Task: estimate the ML-DFT (r2SCAN) result for Zr2BN (Cmcm).
Answer: ρλ along the worst axis 21.6 ×10⁻¹⁶ Ω m²